Surrogate-model predictions

According to ML-estimated r²SCAN+rVV10, P213 PdGa(111) on Fm-3m ThO2(111) (remark: this method failed a lab check: work of separation) has an interface separation energy of 1.13 J m-2.
According to ML-estimated r²SCAN+rVV10, Pnnm RuAs2(001) on P6_3/mmc MoTe2(0001) has an interface separation energy of 0.88 J m-2.